Values estimated by a neural network (not simulated directly):

[ML-r²SCAN+rVV10] Tl2PuBr5Cl (space group I4mm): electron effective mass = 12.2 mₑ